Calculated results with some random noise added

| Compound | Symmetry | Case | Method | Remark | Result |
|---|---|---|---|---|---|
| beta-Ga2O3 | C2/m | Al on Ga's site next to Li on Ga's site | approximate HSE | - | binding energy of the complex (Al_Ga× + Li_Ga′ -> (Al_Ga–Li_Ga)′, positive if bound) 0.08 eV |
| zinc-blende gallium(III) arsenide | - | vacancy–Sn defect pair (Vac_Ga–Sn_Ga) | approximate HSE | Sn_Ga–v_Ga can rearrange into a lower defect; v_Ga can rearrange into a lower defect | binding energy of the complex (Sn_Ga• + Vac_Ga′′ -> (Sn_Ga–Vac_Ga)′, positive if bound) 0.94 eV |